Estimated by a model fitted to DFT

Task: estimate the surrogate HSE06 result for the Ta_Be-Li_i complex in alpha-BeO (remark: shallow levels aren't counted).
Answer: transition level above valence band (+2/+1) 6.23 eV